Approximate values: calculated results with some random noise added.

Turning to Br(i) migration in GaP (gallium(III) phosphide) (F-43m, No. 216, zinc-blende, +1 charge state), the approximate HSE06 Em (3D) amounts to about 1.14 eV.
For a system consisting of migration of the Sn(Al)–Vac(Al) pair in Al2O3 (aluminum oxide) (C2/m, No. 12, θ-phase, -2 charge state) (remark: The r2SCAN search in the smaller supercell gave a path whose top lies 0.3 eV above this path's highest saddle in that same cell), the approximate HSE06 barrier to migration in the [0 1 0] direction is 2.94 eV.
Result for K(i) migration in WSe2 (tungsten diselenide) (P6_3/mmc, No. 194, bulk 2H, +1 charge state) (remark: r2SCAN's barrier changed by -0.31 eV from the smaller supercell to the larger, so it may not be converged in the cell's size), approximate HSE06 level, migration barrier within the (0 0 1) plane: 1.3 eV.
Based on approximate HSE06, the Em (3D) for F migration by the vacancy mechanism in BN (F-43m, zinc-blende, on N's site, paired with a vacancy of N, charge +3) (remark: The guest and the vacancy have formal charges of one sign, so they may repel, and be kept together only by the definition) is estimated at 5.60 eV.
For the Em (3D) of As(i) migration in Cu2O (copper(I) oxide) (Pn-3m, No. 224, cuprite, +1 charge state) (remark: The lowest form's or the saddle's largest moves, in the smaller cell and then in HSE06, add up to over 0.8 Å, so HSE06's value is less sure), approximate r2SCAN yields about 0.52 eV.
In the approximate HSE06 description of Co migration by the interstitial mechanism in BAs (F-43m, zinc-blende, charge +1, unpaired electrons: 2), the Em (3D) is about 1.71 eV.
The barrier to migration in the [0 0 1] direction obtained with approximate r2SCAN for H(i) migration in HfO2 (hafnia) (Pca2_1, No. 29, polar orthorhombic, +1 charge state) is about 0.78 eV.
If approximate r2SCAN is used for Zn(i) migration in WS2 (tungsten disulphide) (P6_3/mmc, No. 194, bulk 2H, +2 charge state), the resulting migration barrier within the (0 0 1) plane is about 0.2 eV.
The entry for Mo migration by the interstitial mechanism in SiC (P63mc, 4H, charge 0) (remark: The lowest form's or the saddle's largest moves, in the smaller cell and then in HSE06, add up to over 0.8 Å, so HSE06's value is less sure; If the spin changes on the way, to 2 unpaired electrons, the barrier in r2SCAN could be as low as 3.34 eV) records the approximate HSE06 migration barrier within the (0 0 1) plane as 3.49 eV.
The entry for Cr(i) migration in MgO (magnesia) (Fm-3m, No. 225, rock-salt, +3 charge state, unpaired electrons: 3) (remark: 1 of the search's elastic bands or relaxations gave no result, which could hide a lower path; In r2SCAN a form with the displaced host atom further from the guest, or the host further rearranged, lies up to 0.8 eV below the lowest compact form) records the approximate HSE06 Em (3D) as about 1.61 eV.
Q: What is the approximate r2SCAN Em (3D) for W migration by the vacancy mechanism in Mo (Im-3m, bcc, on Mo's site, paired with a vacancy of Mo)? A: about 1.22 eV.
The approximate r2SCAN functional places the migration barrier within the (0 0 1) plane for Ge(i) migration in SiC (silicon carbide) (P6_3mc, No. 186, 4H, neutral) at 2.02 eV.
Going by approximate HSE06, the migration barrier within the (0 0 1) plane for Al(i) migration in BN (boron nitride) (P6_3/mmc, No. 194, hexagonal, +1 charge state) should be 0.26 eV.
In the approximate r2SCAN description of Al(i) migration in SnO (stannous oxide) (P4/nmm, No. 129, tetragonal, +3 charge state) (remark: The lowest form's or the saddle's largest moves, in the smaller cell and then in HSE06, add up to over 0.8 Å, so HSE06's value is less sure), the migration barrier within the (0 0 1) plane is about 1.9 eV.
In this work, the barrier to migration in the [0 0 1] direction for Si(i) migration in HfO2 (hafnia) (Pca2_1, No. 29, polar orthorhombic, neutral) at the approximate HSE06 level is about 1.3 eV.
